# ML estimates for possibly hypothetical materials (not simulated directly)

crystal; symmetry; functional; remark; result
Ga8SbAs7; Pmm2, no. 25; ML-r2SCAN; -; predicted bandgap 0.53 eV
Ag3SbTe4(110); I-42m, no. 121; ML-r2SCAN+rVV10; -; E_surf 0.34 J/m2
Ni3Fe9Al2Nb2; P-62m, no. 189; ML-r2SCAN, from the Fermi surface; -; mean intraband plasma frequency 2.61 eV
tetragonal SrHBr(001) on tetragonal ZnGa2Se4(100); -; ML-r2SCAN+rVV10; this method failed a lab check; work of separation 0.16 J/m2
ZnBaI4; P2_1/c, no. 14; ML-r2SCAN; -; hole effective mass mh* 1.77 m₀
Ti3Ga3Fe4Rh2; P4/mmm; ML-r2SCAN; -; E_form -0.44 eV atom⁻¹
cubic AuZn(111)/triclinic In4Sn3O12(01-1); -; ML-r2SCAN+rVV10 with HSE06 band edges; this method failed a lab check; Ec − EF at the interface -0.39 eV
InAg2BSe4; I-4, no. 82; ML-r2SCAN; -; incompressibility 61 GPa